Machine-learning estimates, not calculations

{"compound": "HfSiO4", "space_group": "I41/amd", "system": "Co migration by the interstitial mechanism, zircon-type, charge +2", "method": "ML-estimated HSE", "migration barrier [eV]": 0.54}
{"compound": "monoclinic Ga2O3", "system": "complex of interstitial vanadium and interstitial Be", "method": "surrogate HSE", "remark": "shallow levels aren't counted", "(5+/4+) transition level above the valence band [eV]": 1.58}
{"compound": "BN", "space_group": "F-43m", "system": "Sc-Be pair (Sc_B–Be_B)", "method": "ML-HSE", "pairing energy for (Be_B-Sc_B)′ formed from Be_B′ + Sc_B^× (positive if bound) [eV]": -0.11}
{"compound": "2H-WS2", "space_group": "P6_3/mmc", "system": "Li-Cd pair (Li_i–Cd_W)", "method": "ML-HSE", "remark": "shallow levels aren't counted", "(-/2-) double acceptor level above the valence band [eV]": 0.83}
{"compound": "sphalerite-type CdTe", "system": "Cr-Si pair (Cr_i–Si_Te)", "method": "estimated HSE", "remark": "shallow levels aren't counted", "(2+/0) transition level below the conduction band [eV]": 1.27}
{"compound": "wurtzite GaN", "space_group": "P63mc", "system": "K on Ga's site next to interstitial Co", "method": "ML-estimated HSE", "remark": "shallow levels aren't counted", "(0/-) acceptor level above the valence band [eV]": 2.4}
{"compound": "hexagonal GeO2", "system": "Cu-Sn pair (Cu_i–Sn_Ge)", "method": "ML-HSE", "pairing energy for Fermi level at the conduction band minimum (positive if bound) [eV]": 1.06}
{"compound": "tetragonal ZrO2", "system": "vacancy-assisted diffusion of substitutional Be on Zr sites, q=-6", "method": "ML-estimated r²SCAN", "migration barrier [eV]": 2.23}
{"compound": "4H-SiC", "space_group": "P6_3mc", "system": "Ni-Ge pair (Ni_i–Ge_Si)", "method": "ML-HSE", "pairing energy for (Ge_Si-Ni_i)′ formed from Ge_Si^× + Ni_i′ (positive if bound) [eV]": 0.07}
{"compound": "diamond (C)", "system": "Mn-Sc pair (Mn_i–Sc_C)", "method": "ML-HSE", "pairing energy for neutral defects (positive if bound) [eV]": 5.01}
{"compound": "Sc2O3", "space_group": "Ia-3", "system": "F migration by the vacancy mechanism, bixbyite, on O's site, paired with a vacancy of O, charge +1", "method": "ML-r²SCAN", "migration barrier [eV]": 2.24}
{"compound": "wurtzite ZnO", "system": "interstitial In diffusion, q=+3", "method": "surrogate HSE", "migration barrier [eV]": 1.18}